Ag (001) on a Mg-terminated KMgF₃ (001) (cubic perovskite structure) substrate / ML-r2SCAN+rVV10 with HSE06 band edges / n-type Schottky barrier height 4.44 eV
CuPd (110) on an YTaO₄ (1̄11) (M′-fergusonite structure) substrate / ML-r2SCAN+rVV10 with HSE06 band edges / n-type Schottky barrier height 2.15 eV